Surrogate-model predictions

Formula  Theory  Interfacial work of separation [J m⁻²]
Nb3S4(10-10)/WB(001)  ML-estimated r²SCAN+rVV10  2.11